Values estimated by a neural network:

magnesium selenide MgSe (#216) / ML-GW (G₀W₀@r2SCAN) / estimated energy gap: 4.6 eV
MoB on O-terminated diamond(111) / ML-r²SCAN / interfacial energy γ: -3.2 J/m^2
Rb4FeSnTe4Se (Ibam) / ML-r2SCAN+rVV10 / conduction-band effective mass: 5 m₀
MnPt₃Ag₂ intermetallic (#64) / ML-r²SCAN / shear elastic modulus: 58 GPa